All results below come from a machine-learned surrogate that estimates what the named method would give; none is a calculation or measurement. Some random noise has been added.

For one Nb atom in an interstitial position at the junction of YRh and silicon(111) (remark: an idealized interface), the segregation energy per atom (most stable interface position minus a position inside the semiconductor) expected from estimated r2SCAN is about -2.60 eV.
According to estimated r2SCAN, the energy of segregation (dopant at the optimal interface site minus dopant in the semiconductor) for a substitutional Sn atom at the plane of contact between titanium aluminide and SiGe(110) (remark: an idealized interface) equals -0.30 eV.
For a system consisting of rhodium(111) bonded to Hf-terminated strontium hafnate (101) with 3.0e14 B atoms per square centimetre in between (remark: not checked against measurements), the estimated r2SCAN relaxed film-substrate work of separation is 1.7 J/m^2.
Based on estimated HSE06, the binding energy (neutral defects, positive if bound) for a Bi–Zr defect pair (Bi_Ge–Zr_i) in zinc-blende Si0.5Ge0.5 (F-43m, ordered alloy) is estimated at about 0.6 eV.
Note that the estimated r2SCAN+rVV10 relaxed separation work (lower of the values for leaving the impurity on the film or on the substrate) for the rhodium(111)/lithium niobate (11-20) boundary decorated with 8.2 atoms of Mg per square nanometre (remark: this method failed a lab check: a work of adhesion's change between two substrates) is 2.15 J/m^2.
Estimated interface segregation energy for an interstitial Pd atom sitting between the a-Y0.9Hf0.1O1.55 film and the SiGe3(001) surface (remark: an idealized interface; a learned potential made the glass) (estimated r2SCAN): -0.5 eV.
For the Sb-N pair (Sb_C–N_i) in C (Fd-3m, No. 227), we find the estimated HSE06 Eb (energy released on pairing) for neutral defects to be about 4.3 eV.
We report the estimated r2SCAN dopant segregation energy for Te on the Si sublattice at the BaSi6/silicon(100) interface (remark: an idealized interface) as -2.7 eV.
The estimated HSE06 prediction for the binding energy (positive if they attract) (between neutral defects) of a Co–vacancy defect pair (Co_Sn–Vac_Sn) in α-SnO (P4/nmm) is 0.3 eV.
The value we adopt for the estimated HSE06 interstitial-to-cluster binding energy of an interstitial W atom attached to a monovacancy with one P substituted in its first shell in α-Ge (remark: all defects neutral) is 3.74 eV.
This section concerns the molybdenum–cobalt complex (Mo(Ge)–Co(i)) in diamond-cubic Ge, whose binding energy (positive if they attract) (between neutral defects) in estimated HSE06 is about 1.5 eV.
The segregation energy (final minus initial energy as the dopant leaves the semiconductor interior for the best interface site) that estimated r2SCAN assigns to one Al atom in an interstitial position at the Pd2As (relaxed from COD 9012381)/silicon(100) interface (remark: an idealized interface) is -2.1 eV.
As for a defect pair of the vanadium interstitial and the chromium interstitial in diamond (C), the binding energy (positive if they attract) (between neutral defects) with estimated HSE06 comes out at about 4.4 eV.
The value we adopt for the estimated HSE06 complex binding energy for neutral defects (energy cost of separating the pair) of a complex of vanadium at an interstitial site and gold at an interstitial site in C-type yttrium oxide is 3.1 eV.
Going by estimated HSE06, the E_bind for neutral defects (isolated defects minus complex) for a N–Sr defect pair (N_i–Sr_Si) in diamond cubic Si (Fd-3m, #227) should be 2.38 eV.
Q: What is the estimated r2SCAN+rVV10 relaxed work of separation (impurity left on the energetically preferred surface) for the iridium(001)/vanadium nitride (110) interface with 1.2e15 Ti atoms per square centimetre (remark: this method has passed no lab check, and failed one on pairs that react)? A: 5.28 J/m^2.
